Estimated by a model fitted to DFT

monoclinic HfO2 (space group #14), nearest-neighbor C_Hf–Cd_Hf pair
functional: ML-HSE06 hybrid DFT
complex binding energy for (C_Hf-Cd_Hf)[−6] formed from C_Hf[−4] + Cd_Hf[−2] (isolated defects minus complex): -1 eV

α-Al2O3 (space group R-3c), Hf on Al's site next to interstitial Cu
functional: surrogate HSE06 hybrid DFT
remark: shallow levels aren't counted
charge-state transition level (+2/+1) under the CBM: 2.15 eV